Surrogate-model predictions

| Compound | Method | Remark | Work of separation W_sep [J/m^2] |
|---|---|---|---|
| tetragonal Cr₅B₃(112)/orthorhombic Bi₂O₂S(110) | ML-estimated r2SCAN+rVV10 | this method failed a lab check: work of separation | 2.8 |
| F-43m BeTe(111)B on P-3m1 Ge2As2Te5(0001) | ML-estimated r2SCAN+rVV10 | - | 0.4 |
| Pm-3m TbMg(110) on Fm-3m Co(110) | ML-estimated r2SCAN+rVV10 | - | 3.2 |
| P63/mcm Y5Si3(0001) on R-3c Al2O3(0001) | ML-estimated r2SCAN+rVV10 | this method failed a lab check: work of separation | 2.7 |
| orthorhombic CuSe₂(101)/cubic LiF(100) | ML-estimated r2SCAN+rVV10 | this method failed a lab check: work of separation | 0.2 |
| P42/mnm MoO2(001) on R-3m HgIn(01-12) | ML-estimated r2SCAN+rVV10 | - | 1.1 |
| Fm-3m SnF3(110) on P21/m ZrS3(001) | ML-estimated r2SCAN+rVV10 | - | 0.1 |
| P-3m1 TiSe2(0001) on C2/m Nb6C5(11-1) | ML-estimated r2SCAN+rVV10 | - | 1.9 |
| tetragonal CoGa₃(111)/rhombohedral SnSb₂Te₄(0001) | ML-estimated r2SCAN+rVV10 | this method failed a lab check: work of separation | 0.8 |
| orthorhombic AgCuS(100)/rhombohedral InSe(0001) | ML-estimated r2SCAN+rVV10 | - | 0.2 |
| CoAl(110) on Si-ended W5Si3(110) (W5Si3 structure) | ML-estimated r2SCAN+rVV10 | this method has passed no lab check, and failed one on pairs that react | 3.5 |
| hexagonal NbN(101̄0)/cubic NiSi₂(110) | ML-estimated r2SCAN+rVV10 | - | 1.6 |
| cubic TbZn(111)/cubic Nb₃Te(111) | ML-estimated r2SCAN+rVV10 | - | 3.1 |
| cubic Ir(100)/orthorhombic BaTiO₃(010) | ML-estimated r2SCAN+rVV10 | this method failed a lab check: work of separation | 1.7 |
| tetragonal MnPt(101)/cubic PrMg(110) | ML-estimated r2SCAN+rVV10 | - | 2.7 |
| Pnma LaYO3(001) on F-43m SiC(110) | ML-estimated r2SCAN+rVV10 | - | 2.5 |